Estimates for ideal, clean interfaces

* I4/mcm CoSn2(110) on I4/mcm Ni2B(110): surrogate r²SCAN+rVV10 separation work 3.28 J m⁻²
* P63/mcm Ti5Si3(10-11) with a Pnma Co2Si(101) overlayer: surrogate r²SCAN+rVV10 separation work 4.75 J m⁻²
* ZnGa2O4(001) with a TiN(001) overlayer: surrogate r²SCAN+rVV10 (remark: this method failed a lab check: a work of adhesion's change between two substrates) ideal work of separation (W_sep) 2.11 J m⁻²
* P4/nmm BaHCl(101) with a P63/mmc RhTe(10-10) overlayer: surrogate r²SCAN+rVV10 (remark: this method failed a lab check: work of separation) separation work 0.23 J m⁻²